Provenance: each value below was estimated by a machine-learned model emulating the named method, and none was calculated or measured. Some random noise has been added.

Within surrogate r2SCAN, the segregation energy (best interface site versus semiconductor bulk, negative values favour pile-up) for an interface between Re (hcp) and Si(110) containing B substituting for Si (remark: an idealized interface) comes to -0.63 eV.
In surrogate r2SCAN, the interface segregation energy (lowest-energy interface site minus semiconductor bulk site) associated with N at an interstitial site at the interface of Ge(001) with an overlayer of Nb (bcc) (remark: an idealized interface) is -4.5 eV.
Within surrogate HSE06, the neutral-pair binding energy for an interstitial Mn atom immediately neighbouring one Cr atom in place of a host Sn atom in SnO2 (P42/mnm) comes to 3.7 eV.
The surrogate HSE06 functional places the total cluster binding energy for the vacancy-dopant cluster Te4V in germanium (remark: all defects neutral) at 8.86 eV.
According to surrogate r2SCAN, the relaxed film-substrate work of separation for Co(0001) deposited over Al at 0.11 monolayer coverage on ζ-Fe2N-type Mo2C(101) (remark: not checked against measurements) equals about 4.1 J/m2.
For Pd at a site normally held by Sc and an extra Cl atom between lattice sites side by side in bixbyite Sc2O3, the surrogate HSE06 pair binding energy (neutral charge states, negative if unbound) is about 1.3 eV.
Within surrogate HSE06, the neutral complex binding energy for Pt on the B sublattice in the first coordination shell of a single Pd interstitial in cubic BN comes to 2.5 eV.
Within surrogate HSE06, the defect-pair binding energy for Al substituting for Ga next to a single Cr atom replacing Ga in GaP (F-43m) (remark: all defects neutral) comes to about 0.4 eV.
With exchange and correlation described by surrogate r2SCAN, the energy of segregation (dopant at the optimal interface site minus dopant in the semiconductor) for Sb on the Ge sublattice at an interface site in the amorphous TiO2/Ge(001) stack (remark: an idealized interface; a learned potential made the glass) is -0.4 eV.
The short answer is that the surrogate HSE06 neutral complex binding energy for a defect pair in SiGe, ordered as zinc blende (the real alloy is random) with a single F interstitial next to Ru at an interstitial site is 1.4 eV.
